{"formula": "a-P21.7Ti7.2Pb1.2O69.9", "xc": "ML-r2SCAN+rVV10", "remark": "a learned potential made the glass", "density [g/cm³]": 3.07}
{"formula": "a-Al15.9Si14.7Sr8.1O61.3", "xc": "ML-r2SCAN+rVV10", "remark": "a learned potential made the glass", "density [g/cm³]": 3.05}
{"formula": "a-Hf21.9Zr7.4Ba6O64.7", "xc": "ML-r2SCAN+rVV10", "remark": "a learned potential made the glass", "density [g/cm³]": 7.70}
{"formula": "a-Sn22.8In6.9Ge4.8O65.5", "xc": "ML-r2SCAN+rVV10", "remark": "a learned potential made the glass", "density [g/cm³]": 6.38}
{"formula": "amorphous Si62P27Ni11 oxynitride with 20% N", "xc": "ML-r2SCAN+rVV10", "remark": "a learned potential made the glass", "density [g/cm³]": 2.65}
{"formula": "a-Si20.5Y12.9Bi2.5O64.1", "xc": "ML-r2SCAN+rVV10", "remark": "a learned potential made the glass", "density [g/cm³]": 3.96}
{"formula": "a-Zr29.4Al2.7Si1.7O66.2", "xc": "ML-r2SCAN+rVV10", "remark": "a learned potential made the glass", "density [g/cm³]": 5.22}
{"formula": "amorphous germanium-tellurium-sulfur (6 at.% Ge, 69 at.% Te and 25 at.% S)", "xc": "ML-r2SCAN+rVV10", "remark": "a learned potential made the glass", "density [g/cm³]": 4.99}